Machine-learned estimates follow: all values approximate what the named method would give, and none is a calculation or measurement. Some random noise has been added.

If you need the dopant segregation energy for one Te atom in place of a host Si atom at the boundary between Si(110) and a film of Y (remark: an idealized interface), ML-estimated r2SCAN gives -2.1 eV.
The ML-estimated r2SCAN data give the solute segregation energy (energy with the dopant at its preferred interface site less that with it in the semiconductor) for interstitial Mn at the interface of SiGe(001) with an overlayer of Ru (remark: an idealized interface) as -2.57 eV.
[ML-estimated r2SCAN] The interface segregation energy for the Mo_i defect sitting between the ZrNi3 film and the Ge(001) surface (remark: an idealized interface) is about -2.47 eV.
For the dopant-decorated vacancy Mg2Zn2V in silicon, the ML-estimated HSE06 full dissociation energy (cost of separating the cluster into a vacancy and individual dopants, all neutral) is 6.6 eV.
The table lists the ML-estimated HSE06 binding energy (cost of moving the two defects far apart, all species neutral) for a defect pair in Si (Fd-3m) with the Zn-on-Si substitution next to a single Mn atom replacing Si as 0.4 eV.
For the Sc_Si substitutional defect as a nearest neighbour of an empty O lattice site in SiO2 (P3221), the neutral complex binding energy expected from ML-estimated HSE06 is 2.81 eV.
Estimated energy of segregation (dopant at the optimal interface site minus dopant in the semiconductor) for the C-on-Si substitution where Mo3Ge meets Si(001) (remark: an idealized interface) (ML-estimated r2SCAN): -0.44 eV.
Estimated binding energy (separated minus paired, all defects neutral) for Ru at an interstitial site and In substituting for Sn on neighbouring sites in SnO (ML-estimated HSE06): 1.4 eV.
The ML-estimated r2SCAN number for the work of adhesion (energy per area to part the interface into relaxed surfaces, leaving the impurity where the energy is lower) of N-ended ε-Fe2N-type Ta2N(11-21) covered first with 2.0 atoms of S per square nanometre and then with Mo(110) (remark: not checked against measurements) is 2.47 J/m².
Q: What is the ML-estimated r2SCAN relaxed work of separation (impurity left on the energetically preferred surface) for the Ir(111)/rock salt-type TiN(110) junction incorporating 0.40 ML of F (remark: not checked against measurements)? A: 0.07 J/m².
ML-estimated r2SCAN interfacial segregation energy for a single In atom replacing Si sitting between the Mg (hcp) film and the Si(001) surface (remark: an idealized interface): about -1.9 eV.
Density functional theory with ML-estimated r2SCAN puts the relaxed separation energy per unit area for the Zr(0001)-on-Ti-ended TiB2(0001) (aluminium diboride structure) interface carrying an amount of Mn equivalent to 1.17 ML (remark: not checked against measurements) at about 4.8 J/m2.
When Sb substituting for Si immediately neighbouring Cu at a site normally held by Si in SiGe is treated with ML-estimated HSE06, the pair binding energy (energy of the isolated neutral defects minus that of the neutral pair) is 1.2 eV.
In this work, the segregation energy (negative when the best interface site is more stable than a site inside the semiconductor) for Sb at a site normally held by Ge at an interface site in the Yb3Ge5/Ge(111) stack (remark: an idealized interface) at the ML-estimated r2SCAN level is about -0.8 eV.
With ML-estimated HSE06, the binding energy (separated minus paired, all defects neutral) for a complex of the W-on-Al substitution and a single Mn atom replacing Al at nearest-neighbour separation in Al2O3 (R-3c) is 3.00 eV.
Applied to an interstitial N atom and Na substituting for Si on neighbouring sites in silicon, ML-estimated HSE06 gives the pair binding strength (energy by which the neutral pair lies below its separate neutral constituents) as 2.4 eV.
The ML-estimated HSE06 prediction for the incremental interstitial binding energy of the B4V cluster in germanium after capturing one Mn atom in an interstitial position (remark: all defects neutral) is about 3.76 eV.
